Learned estimates of DFT results for materials that may not exist (not simulated directly)

Zn₃Au/amorphous HfSiO₄ / ML-DFT (r2SCAN) (remark: a learned potential made the glass; this method failed a lab check) / effective gate work function φm,eff 4.2 eV
silver gallium selenide (I4̄2d), Si(Ga) defect / ML-DD-RSH-CAM (remark: further charges may be stable) / donor level (+/0) above Ev 1.9 eV